Properties predicted by machine learning for possibly hypothetical materials (not simulated directly).

ML-r²SCAN+U run on Pr2CoSiO6 (space group P4/mmm) (remark: 4f levels left out) finished: estimated least direct gap = 2.40 eV